{"formula": "a-Ga–Sb–P–Te (26 at.% Ga, 21 at.% Sb, 26 at.% P and 27 at.% Te)", "xc": "ML-r2SCAN+rVV10", "remark": "a learned potential made the glass", "avg. bond length [Å]": 2.593}
{"formula": "amorphous indium gallium zinc oxide (In₀.₆₃Ga₀.₂Zn₀.₁₇O₁.₄₁₅)", "xc": "ML-r2SCAN+rVV10", "remark": "a learned potential made the glass", "avg. bond length [Å]": 2.088}
{"formula": "amorphous Sn51S27In12Ga10 oxide", "xc": "ML-r2SCAN+rVV10", "remark": "a learned potential made the glass", "avg. bond length [Å]": 1.954}
{"formula": "amorphous Ge49Ba44Se7", "xc": "ML-r2SCAN+rVV10", "remark": "a learned potential made the glass", "avg. bond length [Å]": 3.082}
{"formula": "amorphous Ge34Ag12Te54", "xc": "ML-r2SCAN+rVV10", "remark": "a learned potential made the glass", "avg. bond length [Å]": 2.756}
{"formula": "amorphous Sb32As22Te46", "xc": "ML-r2SCAN+rVV10", "remark": "a learned potential made the glass", "avg. bond length [Å]": 2.800}
{"formula": "a-Ba–Si–Sb–Te (28 at.% Ba, 46 at.% Si, 4 at.% Sb and 22 at.% Te)", "xc": "ML-r2SCAN+rVV10", "remark": "a learned potential made the glass", "avg. bond length [Å]": 2.882}
{"formula": "amorphous Zr63La22Hf15 oxide", "xc": "ML-r2SCAN+rVV10", "remark": "a learned potential made the glass", "avg. bond length [Å]": 2.218}
{"formula": "amorphous Si39Al31Sc15Cu15 oxide", "xc": "ML-r2SCAN+rVV10", "remark": "a learned potential made the glass", "avg. bond length [Å]": 1.831}
{"formula": "amorphous Hf59Sc41 oxynitride with 23% N", "xc": "ML-r2SCAN+rVV10", "remark": "a learned potential made the glass", "avg. bond length [Å]": 2.118}
{"formula": "a-LaSiMgOx (La:Si:Mg = 46:46:8)", "xc": "ML-r2SCAN+rVV10", "remark": "a learned potential made the glass", "avg. bond length [Å]": 2.196}
{"formula": "amorphous Fe–Ti–Si–B alloy (86 at.% Fe, 3 at.% Ti, 3 at.% Si and 8 at.% B)", "xc": "ML-DFT (r2SCAN)", "remark": "a learned potential made the glass", "avg. bond length [Å]": 2.552}
{"formula": "a-HfScInSiOx (Hf:Sc:In:Si = 30:25:25:20)", "xc": "ML-r2SCAN+rVV10", "remark": "a learned potential made the glass", "avg. bond length [Å]": 2.049}
{"formula": "a-ZrBaAlOx (Zr:Ba:Al = 46:32:22)", "xc": "ML-r2SCAN+rVV10", "remark": "a learned potential made the glass", "avg. bond length [Å]": 2.326}
{"formula": "a-B–C (8 at.% B and 92 at.% C, density 3.399 g/cm³)", "xc": "ML-r2SCAN+rVV10", "remark": "a learned potential made the glass", "avg. bond length [Å]": 1.540}
{"formula": "amorphous Sr64Si26Hf10 oxide", "xc": "ML-r2SCAN+rVV10", "remark": "a learned potential made the glass", "avg. bond length [Å]": 2.351}